Estimated by a model fitted to DFT

Within surrogate r2SCAN+rVV10, C2/c Nb2O5(100) on Immm Rb2PtS2(011) is found to have a work of separation of 0.6 J/m².
Within surrogate r2SCAN+rVV10, cubic BaNbO$_{3}$(111) on top of hexagonal Pd$_{2}$Si(11$\bar{2}$1) is found to have a work of separation of 3.1 J/m².
Within surrogate r2SCAN+rVV10, orthorhombic PdSi(011) on top of trigonal SiO$_{2}$(10$\bar{1}$0) (remark: this method failed a lab check: work of separation) is found to have a work of separation of 2.5 J/m².
B2 TbMg(100) on top of fcc Au(100) was studied in surrogate r2SCAN+rVV10, where its work of separation equals 3.4 J/m².
Within surrogate r2SCAN+rVV10, tetragonal TiAl(101) on top of cubic Fe(110) is found to have a work of separation of 4.5 J/m².
Within surrogate r2SCAN+rVV10, hexagonal NdGa$_{2}$(0001) on top of rhombohedral RbNdO$_{2}$(10$\bar{1}$4) (remark: this method failed a lab check: work of separation) is found to have a work of separation of 1 J/m².
Within surrogate r2SCAN+rVV10, tetragonal CuGaSe$_{2}$(110) on top of orthorhombic Na$_{3}$AgO$_{2}$(011) is found to have a work of separation of 0.8 J/m².
Within surrogate r2SCAN+rVV10, orthorhombic CoB(001) on top of tetragonal Ga$_{2}$Te$_{5}$(100) (remark: this method failed a lab check: work of separation) is found to have a work of separation of 2.3 J/m².